formula  symmetry  method  result
SnSe monolayer/Y(0001)  -  ML-r2SCAN+rVV10  unrelaxed work of adhesion 3.91 J/m2
Mg on AlGaAs2(110)  -  ML-DFT (r2SCAN)  interfacial energy -0.13 J/m2
Pd$_2$SnY$_2$  Immm  ML-DFT (r2SCAN)  ΔE$_f$ -0.95 eV/atom
FGdO$_{47}$Sn$_{23}$  Amm2  ML-DFT (r2SCAN)  ΔE$_f$ -1.88 eV/atom